Calculated results with some random noise added

HfZrO4 [Pc], Mg on the Hf site next to N on the O site, an ordered alloy | approximate HSE06 (remark: the host may rearrange around Mg_Hf–N_O(0)) | transition level for 0/-1 relative to the VBM 2.56 eV
wurtzite GaN, 1NN complex of a vacancy left by a missing Ga atom with Be on the Ga sublattice | approximate HSE06 (remark: Be_Ga–v_Ga can rearrange into a lower defect) | energy of the -2/-3 transition below the conduction band bottom 0.98 eV
α-quartz SiO2 [P3221], 1NN complex of interstitial K with the C-on-O substitution | approximate HSE06 | binding energy for C_O(-1) + K_i(+1) → C_O–K_i(0) 1.56 eV
monoclinic ZrO2, 1NN complex of a single N atom replacing O with Ca occupying one Zr site | approximate HSE06 (remark: the host may rearrange around N_O(+3)) | reaction energy gain for Ca_Zr(-2) + N_O(+3) → Ca_Zr–N_O(+1) 1.95 eV
β-Ga2O3, nearest-neighbor pair of the O vacancy and substitutional C on the O sublattice | approximate HSE06 | transition level below conduction band (0/-2) 0.46 eV
4H-SiC, Sc_Si-F_i pair | approximate HSE06 | binding energy when E_F lies at mid-gap 0.5 eV
monoclinic HfO2, W occupying one Hf site paired with the Ca-on-Hf substitution at nearest-neighbour distance | approximate HSE06 | binding energy (positive if they attract) (Fermi level at mid-gap) 1.1 eV